- Ru₃Bi on an a-HfO₂ substrate: ML-DFT-r2SCAN (remark: a learned potential made the glass) unrelaxed work of separation 0.23 J/m²
- Ni₂ZnGa [No. 225]: ML-DFT-r2SCAN phonon-limited resistivity at 300 K 8.7 μΩ cm
- Ga in the Ag matrix (T = 750 K): ML-DFT-r2SCAN free energy of segregation to grain boundaries -0.19 eV
- Ag₂ZrO₃ [No. 19]: ML-HSE06, on the structure from r²SCAN electronic permittivity in HSE06 5.00
- Rb₂GeO₃ [No. 59]: ML-r²SCAN+U electronic permittivity 2.70
- Zr2Si on O-terminated diamond(111): ML-r²SCAN with HSE06 band edges (remark: this method failed a lab check) electron barrier 3.48 eV
- (100)-oriented PtZrO₄ surface [No. 113]: ML-DFT-r2SCAN ionization energy 6.66 eV
- In₀.₀₆₂₅Al₀.₈₇₅Ga₀.₀₆₂₅Sb/GaSb, strained to InAs (001): ML-HSE06 + spin-orbit coupling (remark: this method failed a lab check) electron barrier from the first layer into the second -0.36 eV
- TiW (110) [bcc (110)]/CaMg₂Bi₂ (0001): ML-r²SCAN+rVV10 with HSE06 band edges (remark: this method failed a lab check) electron barrier 0.29 eV
- CsMn2TeCl4F5 [P2/c], (010) surface: ML-r²SCAN+U surface energy 0.15 J/m2
- MnZn₇Ga₅Co₉ [No. 21]: ML-DFT-r2SCAN plasma frequency 3.31 eV
- ordered In₀.₈₇₅Ga₀.₁₂₅P [No. 216], Ga diffusing interstitially, ion charge: 3, path: the easiest: ML-r²SCAN+rVV10 on a learned potential's paths migration barrier 1.31 eV
- RuSe2 [Pnnm], (101) surface: ML-DFT-r2SCAN ionization energy 4.91 eV
- Zn₁₂InHfTi₄O₇N₁₁ [No. 7]: ML-DFT-r2SCAN estimated band gap 2.10 eV
- potassium tellurate(VI) [No. 62]: ML-DFT-HSE06 electronic permittivity 2.43
- C₄H₁₄ClErO₉ [No. 15]: ML-r²SCAN+rVV10 (remark: 4f levels left out) estimated band gap 5.72 eV
- (120)-oriented KLaP₂Se₆ surface [No. 14]: ML-r²SCAN+rVV10 ionization energy 5.49 eV
- Ba18Co12O35 [P1]: ML-DFT-r2SCAN bulk modulus 86 GPa
- a-Ge–As–Sb–Se (14 at.% Ge, 35 at.% As, 26 at.% Sb and 25 at.% Se): ML-r²SCAN+rVV10 (remark: a learned potential made the glass) density 5.18 g/cm³
- Tb₇Cu₃Te₁₂ [No. 157]: ML-DFT-r2SCAN static dielectric constant 16.9
- NbPtB [No. 189]: ML-DFT-r2SCAN formation energy -0.64 eV/atom
- Fm-3m CaS(100) on Pnna GeAsSe(001): ML-r²SCAN+rVV10 (remark: this method failed a lab check) work of separation 0.32 J/m²
- Hf6MgV2N7 [Fmm2]: ML-DFT-PBEsol phonon-limited resistivity at 300 K 46.1 μΩ cm
- YVO₄ (110)/Cu (001) interface: ML-r²SCAN+rVV10 with HSE06 band edges electron barrier 0.32 eV
- MnNbO₄ [No. 109]: ML-r²SCAN+U and HSE06 electronic permittivity 5.71
- a-As–Te–Se (61 at.% As, 35 at.% Te and 4 at.% Se): an ML model of a learned potential density 5.11 g/cm³
- monolayer GaSe contacted by RhTe₂: ML-r²SCAN+rVV10 with HSE06 band edges (remark: this method failed a lab check) electron barrier 1.46 eV
- Ge(WO₃)₂ [No. 14], W interstitial: ML-DFT-HSE06 (remark: further charges may be stable) transition level above valence band (+1/0) 1.12 eV
- Ni₇AlS₁₆ [No. 148]: ML-DFT-r2SCAN estimated band gap 0.00 eV
- copper monoiodide [No. 62], H interstitial: an ML model of the study of a defect (r²SCAN, against HSE06's band edges) (remark: further charges may be stable) defect's formation energy in mid-gap, under the growth that favours it 1.44 eV
- a-As–Se–S (7 at.% As, 80 at.% Se and 13 at.% S): ML-DFT-r2SCAN (remark: a learned potential made the glass) static dielectric constant 7.9
- YB₆ (111)/Au (111) interface: ML-r²SCAN+rVV10 (remark: this method failed a lab check) work of separation 1.67 J/m²